Estimated by a model fitted to DFT

rhombohedral LaAlO3 (10-11) with a rutile RuO2 (101) overlayer | ML-predicted r2SCAN+rVV10 (remark: this method failed a lab check: work of separation) | work of separation: 1.44 J/m²
perovskite YScO3 (100) with a bcc Cs (110) overlayer | ML-predicted r2SCAN+rVV10 (remark: this method failed a lab check: work of separation) | work of separation: 0.51 J/m²
Cmcm TiSi2(010) on P4/nmm NdOCl(001) | ML-predicted r2SCAN+rVV10 (remark: this method failed a lab check: work of separation) | work of separation: 0.64 J/m²
ε-Cu15Si4 (100) with a cubic ZrRu (100) overlayer | ML-predicted r2SCAN+rVV10 | work of separation: 4.07 J/m²
orthorhombic InGaN2 (100) [wurtzite (11-20)] with a hexagonal Ti2AlC (0001) overlayer | ML-predicted r2SCAN+rVV10 (remark: this method failed a lab check: work of separation) | work of separation: 4.19 J/m²
cubic ScNiBi (100) with a γ-AgI (110) overlayer | ML-predicted r2SCAN+rVV10 | work of separation: 1.05 J/m²
tetragonal Ba2SnO4 (001) with a half-Heusler NbFeSb (100) overlayer | ML-predicted r2SCAN+rVV10 | work of separation: 1.42 J/m²
monoclinic Al2O3 (100) with a fcc Au (110) overlayer | ML-predicted r2SCAN+rVV10 (remark: this method failed a lab check: work of separation) | work of separation: 0.6 J/m²